Learned estimates of DFT results for known or invented materials (not first-principles results).

1. HfC/α-Ga2O3(0001) metal-semiconductor junction: ML-DFT (r2SCAN) interface energy -2.76 J/m²
2. ZrZn2/AlN(10-10) metal-semiconductor junction: ML-DFT (r2SCAN) interface energy 1.51 J/m²
3. PdSn/GaAs(001) metal-semiconductor junction: ML-DFT (r2SCAN) interface energy 0.92 J/m²
4. VP4 on c-BN(110): ML-DFT (r2SCAN) interface energy 3.67 J/m²
5. Ta3Sn/Si(111) metal-semiconductor junction: ML-DFT (r2SCAN) interface energy 0.43 J/m²
6. Mo2N/4H-SiC(0001) metal-semiconductor junction: ML-DFT (r2SCAN) interface energy 1.08 J/m²
7. ScIr/Ga2AsP(001) metal-semiconductor junction: ML-DFT (r2SCAN) interface energy 0.56 J/m²
8. CoGa3/F-terminated diamond(111) metal-semiconductor junction: ML-DFT (r2SCAN) interface energy -4.62 J/m²
9. Mo3Os/ZnO(0001) metal-semiconductor junction: ML-DFT (r2SCAN) interface energy 0.78 J/m²
10. Hf2Cu/4H-SiC(000-1) metal-semiconductor junction: ML-DFT (r2SCAN) interface energy 0.98 J/m²
11. ZrNi3/Si(001) metal-semiconductor junction: ML-DFT (r2SCAN) interface energy 0.16 J/m²
12. Ag3Sn on ZnO(000-1): ML-DFT (r2SCAN) interface energy 0.88 J/m²
13. AuGa2 on Si(001), with segregated Cl: ML-DFT (r2SCAN) interface energy 0.60 J/m²
14. Cr3Si/Ge(001) metal-semiconductor junction: ML-DFT (r2SCAN) interface energy 2.03 J/m²
15. ScGa/GaN(000-1) metal-semiconductor junction: ML-DFT (r2SCAN) interface energy -0.05 J/m²
16. IrSn2/Si(111) metal-semiconductor junction: ML-DFT (r2SCAN) interface energy 0.43 J/m²
17. SrGe on 6H-SiC(000-1): ML-DFT (r2SCAN) interface energy 1.81 J/m²
18. Yb3Si5/AlN(000-1) metal-semiconductor junction: ML-DFT (r2SCAN) interface energy 1.83 J/m²
19. PdGa5/AlN(0001) metal-semiconductor junction: ML-DFT (r2SCAN) interface energy 1.47 J/m²
20. α-FeSi2/InAlAs2(001) metal-semiconductor junction: ML-DFT (r2SCAN) interface energy 1.87 J/m²
21. CoSi2/CdZnTe2(110) metal-semiconductor junction: ML-DFT (r2SCAN) interface energy 1.54 J/m²
22. WN/3C-SiC(001) metal-semiconductor junction: ML-DFT (r2SCAN) interface energy -0.63 J/m²
23. Hf2Si/GaP(001) metal-semiconductor junction: ML-DFT (r2SCAN) interface energy 0.45 J/m²
24. Re2P/ZnS(001) metal-semiconductor junction: ML-DFT (r2SCAN) interface energy 1.59 J/m²